| compound | space group | method | result |
|---|---|---|---|
| FeCdO₂ | Pna2₁ | ML-DFT (r2SCAN) | net magnetic moment μ 0.00 Bohr magnetons per atom |
| Zr6CoP2 | Fmmm | ML-DFT (r2SCAN) | stiffness coefficient c13 84 GPa |